Learned estimates of DFT results for known or invented materials

[ML-DFT-r2SCAN] KCd2OsW2I18 (I4mm), at a temperature of 300 K: k_L (no isotope scattering) = 0.29 W/m-K
[ML-DFT-r2SCAN] Be4As2S (Pn-3m), temperature: 300: direction-averaged phonon thermal conductivity of the isotopically pure crystal at 300 K from the Boltzmann transport equation with r2SCAN = 14 W/m-K
[ML-DFT-r2SCAN] Bi2ZnO5 (C2/m), at 300 K: k_L (no isotope scattering) = 1.9 W/m-K
[ML-DFT-r2SCAN] RaSeO3 (Pnma), at a temperature of 300 K: k_L (no isotope scattering) = 2.0 W/m-K
[ML-DFT-r2SCAN] zirconium iridium arsenide (ZrIrAs) (F-43m): direction-averaged phonon thermal conductivity of the isotopically pure crystal at 300 K from the Boltzmann transport equation with r2SCAN = 14 W/m-K
[ML-r²SCAN+rVV10] neodymium scandium iodide (NdScI3) (C2/m): direction-averaged phonon thermal conductivity of the isotopically pure crystal at 300 K from the Boltzmann transport equation with r2SCAN = 1.9 W/m-K
[ML-DFT-r2SCAN] CaMg7Se4O20 (Pna21): direction-averaged phonon thermal conductivity of the isotopically pure crystal at 300 K from the Boltzmann transport equation with r2SCAN = 2.7 W/m-K
[ML-DFT-r2SCAN] lithium zinc gallium selenide (LiZn2GaSe4) (I-42m): direction-averaged phonon thermal conductivity of the isotopically pure crystal at 300 K from the Boltzmann transport equation with r2SCAN = 11 W/m-K
[ML-DFT-r2SCAN] Li-Ce-Ag-Bi compound Li3Ce2Ag3Bi4 (P-3m1), at a temperature of 300 K: k_L (no isotope scattering) = 1.5 W/m-K
[ML-DFT-r2SCAN] MgNiTeO6 (P-31c), at a temperature of 300 K: k_L (no isotope scattering) = 14 W/m-K
[ML-DFT-r2SCAN] ZnInAsSe (R3m): direction-averaged phonon thermal conductivity of the isotopically pure crystal at 300 K from the Boltzmann transport equation with r2SCAN = 10 W/m-K
[ML-DFT-r2SCAN] BeSnAsP (Cc): direction-averaged phonon thermal conductivity of the isotopically pure crystal at 300 K from the Boltzmann transport equation with r2SCAN = 30 W/m-K